Estimates, from a fitted model

# ML-estimated band gap [electron volts]; ML-estimated melting point [kelvin]
K2HfCu2S4 2.5 1377
NaGe2BiO6 3.5 1200
KSc0.8Sm0.2S2 3.1 1711
Sb₂PdSe₆ 0.70 853
Sr₁.₆Ca₀.₄EuSb₂ 0.9 1656
Sr₂SmTaO₆ 4.4 2703
Li₂SiHgSe₄ 2.2 1024
CsZnAuTe2 1.9 1048
Na₂Cd₃(GeS₄)₂ 2.9 1064
CsLaCdSe₃ 2.7 1361
Te₂Bi₂ZnS₂O₁₄ 3.7 967
CsCuZrO₃ 3.0 1523
Na₁.₂Y₀.₁₇Nb₀.₈₃Cl₆ 2.9 603
KP4IO6 4.3 776
CsLaO₂ 4.5 1919
TbPSe₀.₀₃S₃.₉₇ 3.0 1279
Rb₂DyCu₂S₄ 2.1 1313
Mg₂GeSe₃.₈S₀.₂ 2.1 1224
MgPbO₃ 2.6 1658
Tm(TlTe)₃ 0.73 1045
Sn₀.₉₉Mn₀.₈₈₂Pb₀.₀₉₈Cu₂.₀₅Se₄ 1.2 1003
SrSi₀.₀₆Ge₀.₉₄O₃ 4.0 1723
Rb2SnBr5.79I0.21 2.6 796
Be₀.₇Cu₀.₃Te 1.8 1467
Rb₀.₂₅Cs₂.₇₅SnTe₃ 1.7 947
GeTe₀.₃₄S₀.₆₆ 0.9 836
NdV₀.₀₅In₀.₉₅O₃ 3.4 2177
CsMgN 1.6 1047
Eu₂Ge₃Se₈ 1.9 1056
Zn₂WSeO₇ 4.4 1105
F2 6.1 78.0
Cd₃P₀.₅₁As₁.₄₉ 0.15 1035